Estimates for ideal, clean interfaces

Task: estimate the ML-r2SCAN+rVV10 result for rhombohedral Ti$_8$C$_5$ (01$\bar{1}$2) covered by cubic cobalt monosilicide (100).
Answer: interface separation energy 3.92 J m-2

Task: estimate the ML-r2SCAN+rVV10 result for tetragonal tin dioxide (100) covered by orthorhombic Nb$_3$B$_4$ (001) (remark: this method failed a lab check: work of separation).
Answer: interface separation energy 3.7 J m-2

Q: What does ML-r2SCAN+rVV10 give for tetragonal zinc tin arsenide (110) covered by rhombohedral trinickel diselenide (01$\bar{1}$2) (remark: this method failed a lab check: work of separation)?
A: The interface separation energy is 1.26 J m-2.

Task: estimate the ML-r2SCAN+rVV10 result for cubic SnF$_3$ (111) covered by tetragonal magnesium germanium arsenide (100).
Answer: interface separation energy 1.03 J m-2

Q: What does ML-r2SCAN+rVV10 give for rhombohedral molybdenum disulfide (0001) covered by cubic VIr$_3$ (111) (remark: this method failed a lab check: work of separation)?
A: The interface separation energy is 1.68 J m-2.

Q: What does ML-r2SCAN+rVV10 give for monoclinic ScAl$_3$N$_4$ (010) [wurtzite (11-20)] covered by rhombohedral sodium bismuthate (0001)?
A: The interface separation energy is 1.19 J m-2.

Q: What does ML-r2SCAN+rVV10 give for cubic thorium (110) covered by hexagonal zirconium (10$\bar{1}$0)?
A: The interface separation energy is 2.63 J m-2.

Task: estimate the ML-r2SCAN+rVV10 result for cubic NdPdBi (110) covered by tetragonal pentaniobium trisilicide (100) (remark: this method failed a lab check: work of separation).
Answer: interface separation energy 2.41 J m-2

Q: What does ML-r2SCAN+rVV10 give for P63/mmc Ti(0001) on Fm-3m PbS(110) (remark: this method failed a lab check: work of separation)?
A: The interface separation energy is 2.66 J m-2.

Q: What does ML-r2SCAN+rVV10 give for rhombohedral boron suboxide (01$\bar{1}$2) covered by tetragonal barium peroxide (001)?
A: The interface separation energy is 3.17 J m-2.

Q: What does ML-r2SCAN+rVV10 give for I4/mmm Y2BiO2(101) on P63/mmc InSe(0001) (remark: this method failed a lab check: work of separation)?
A: The interface separation energy is 0.56 J m-2.

Task: estimate the ML-r2SCAN+rVV10 result for rhombohedral antimony telluride (0001) covered by hexagonal ruthenium (0001) (remark: this method failed a lab check: work of separation).
Answer: interface separation energy 1.99 J m-2